tetragonal YbNiRhAs2 [#129] | ML-r2SCAN | ε″ (interband, 1.25 eV) 24.5
tetragonal Zr5NbMo4 [#123] | ML-r2SCAN | Poisson's ratio ν 0.401
orthorhombic Y3Au4Zn4 [#71] | ML-r2SCAN | ρ × λ (worst axis) 21.9 ×10⁻¹⁶ Ω m²
Si3Sn21Te8P16 [P-3m1] | ML-r2SCAN | wavelength of the dip in R(λ) 519 nm
CaSb2O6 [Pbcn] | ML-r2SCAN, of the electrons alone, at long wavelengths | refractive index n 1.87
cubic MgGa [#221] | ML-r2SCAN | vibrational zero-point energy 27.7 meV atom⁻¹
ScNbCr4 [F-43m] | ML-r2SCAN | αs (opaque sample) 36.0 %
triclinic Rb2In2B2P4O16(OH)2 [#2] | ML-r2SCAN | highest infrared-active longitudinal optical mode frequency 3498 cm^-1
C22H19NOSe [P1] | ML-r2SCAN+rVV10 | predicted direct-gap volume deformation potential aV 0.69 eV
monoclinic Cu3W2O9 [#11] | ML-r2SCAN | cell volume per atom 13.8 A^3/atom
orthorhombic Sc4InAuN [#63] | ML-r2SCAN | αs (opaque sample) 50.3 %
orthorhombic La5Au4 [#62] | ML-r2SCAN | vibrational free energy at 600 K -280 meV atom⁻¹